nickel monoaluminide (110) on β-gallia-structured alumina(100); ML-r²SCAN+rVV10 with HSE06 band edges; electron barrier height: 2.8 eV